Machine-learning estimates for real and hypothetical materials (not first-principles results):

When triclinic Au2CSe (P1, no. 1) is calculated with ML-r2SCAN, quasi-harmonic to first order, the r²SCAN orientation-averaged coefficient of linear thermal expansion at 300 K is 11.1 ppm/°C.
We ran ML-r2SCAN+rVV10 on silicon tellurium aluminum oxide glass (Te/(Si+Te+Al) = 0.47, Al/(Si+Te+Al) = 0.05) (remark: a learned potential made the glass) and found that its modulus of elasticity is 53 GPa.
When the N_i defect in rhombohedral LaBiO3 (R3c, no. 161) is calculated with an ML model of the study of a defect (r2SCAN, against HSE06's band edges) (remark: further charges may be stable), the E_f(defect) at EF = (EV + EC)/2 for the most favorable chemical potentials is 4.03 eV.
We ran ML-r2SCAN+rVV10 on monoclinic C4H9I3Pb (P21/m, no. 11) and found that its effective mass of holes is 0.67 m_0.
We ran ML-r2SCAN+rVV10 on a (100) slab of triclinic C20H16Br2CuN8O8 (P-1, no. 2) and found that its IP is 6.02 eV.
When triclinic Si3As2Se3 (P-1, no. 2) is calculated with ML-r2SCAN and r2SCAN+rVV10, the static εr is 7.7.
We ran ML-r2SCAN+rVV10 on S-Si-Ge glass (30 at.% Si and 9 at.% Ge, balance S) (remark: a learned potential made the glass) and found that its formation energy is -0.51 eV/atom.
We ran ML-r2SCAN on tetragonal ScRuSn (P4/nmm, no. 129) and found that its bulk modulus is 104 GPa.
We ran ML-r2SCAN+rVV10 on a (20-21) slab of hexagonal ThTeS (P-62m, no. 189) and found that its IP is 5.20 eV.
We ran ML-r2SCAN+rVV10 with HSE06 band edges on Pt (001) bonded to KBr (001) and found that its ΦBn is 2.69 eV.
When β-(AlxGa1−x)2O3 (x = 0.25)/β-Al0.75In0.5Ga0.75O3 (substrate: β-Al1.5In0.5O3(−201)) is calculated with an ML model of a dielectric-dependent hybrid with spin–orbit coupling (remark: this method failed a lab check), the valence band offset Ev(β-Al0.5Ga1.5O3) − Ev(β-Al0.75In0.5Ga0.75O3) is -0.31 eV.
We ran ML-r2SCAN+rVV10 on monoclinic GaCd7Sb16 (C2, no. 5) and found that its ΔEf is 0.00 eV/atom.
When the Tm_Na defect in cubic Na2S (Fm-3m, no. 225) (at the defect's most favorable μ limit) is calculated with ML-r2SCAN with HSE06 band edges (remark: further charges may be stable), the defect formation energy at mid-gap is -0.45 eV.
We ran ML-r2SCAN on monoclinic Sc2SiO5 (P21/c, no. 14) and found that its static εr is 13.8.
We ran ML-r2SCAN on a (112) slab of tetragonal PrLaAl4 (I-4m2, no. 119) and found that its NH3 adsorption energy (r2SCAN) is -1.02 eV.
When the TaPt–a-ZrO2 interface is calculated with ML-r2SCAN (remark: a learned potential made the glass; this method failed a lab check), the WF_eff is 4.13 eV.
We ran ML-HSE06 on a learned potential's paths on migration of the Ag interstitial in tetragonal Ba2Ag2NiO2S2 (I4/mmm, no. 139) (ion charge: 1, path: the easiest) and found that its E_mig is 0.01 eV.
We ran ML-r2SCAN with HSE06 band edges on the YGa–InP (001) interface (remark: this method failed a lab check) and found that its ΦBn is 0.10 eV.
When orthorhombic SrPrInS4 (Pnma, no. 62) is calculated with ML-HSE06 (remark: 4f levels left out), the predicted Eg is 2.76 eV.
When silicon strontium titanium oxide glass (Sr/(Si+Sr+Ti) = 0.35, Ti/(Si+Sr+Ti) = 0.26) is calculated with ML-r2SCAN (remark: a learned potential made the glass), the predicted Eg including tail states is 3.42 eV.
When Zn0.3125Cd0.6875S0.6875Te0.3125/GaAs1−xSbx (x = 0.4375) (substrate: GaAs(001)) is calculated with ML-HSE06 with spin–orbit coupling (remark: this method failed a lab check), the valence band offset Ev(Zn0.3125Cd0.6875S0.6875Te0.3125) − Ev(GaAs0.5625Sb0.4375) is -0.94 eV.
We ran ML-r2SCAN on rhombohedral ordered Sr1.5Ca1.5Al2O6 (R3m, no. 160) and found that its predicted Eg is 3.94 eV.
When a (130) slab of orthorhombic Mn5FeCo4 (Pmmm, no. 47) is calculated with ML-r2SCAN+rVV10, the workfunction is 4.21 eV.
We ran ML-r2SCAN on a (10-12) slab of hexagonal NpCo2 (P63/mmc, no. 194) and found that its workfunction is 3.32 eV.
We ran ML-r2SCAN+rVV10 with HSE06 band edges on Au (100)/hexagonal CdSe (11-20) (remark: this method failed a lab check) and found that its ΦBn is 0.22 eV.
We ran ML-r2SCAN+rVV10 with HSE06 band edges on hexagonal Co (0001)/AlN (11-20), fit 2 (remark: this method failed a lab check) and found that its ΦBn is 2.85 eV.
When trigonal NiAu2CrO4 (P-3m1, no. 164) is calculated with ML-r2SCAN+U, the bulk modulus is 177 GPa.
We ran ML-r2SCAN+rVV10 with HSE06 band edges on Al (111)/Rb2O (110), fit 4 (remark: this method failed a lab check) and found that its ΦBn is 0.54 eV.
We ran ML-r2SCAN on tetragonal Tl2PaNpO6 (I4/mmm, no. 139) and found that its ΔEf is -2.76 eV/atom.
When Ba0.5Pb0.5Zr0.25Ti0.75O3/KNbO3 on BaTiO3(001) is calculated with an ML model of a dielectric-dependent hybrid with spin–orbit coupling (remark: this method failed a lab check), the valence band offset Ev(Ba0.5Pb0.5Zr0.25Ti0.75O3) − Ev(KNbO3) is 0.58 eV.
We ran an ML model of a dielectric-dependent hybrid with spin–orbit coupling on BaxCa1−xHfO3 (x = 0.5)/SrSnO3 (substrate: SrGeO3(001)) (remark: this method failed a lab check) and found that its valence band offset Ev(Ba0.5Ca0.5HfO3) − Ev(SrSnO3) is 0.46 eV.
When Ti (0001) bonded to LiYF4 (112) is calculated with ML-r2SCAN+rVV10 with HSE06 band edges, the ΦBn is 3.20 eV.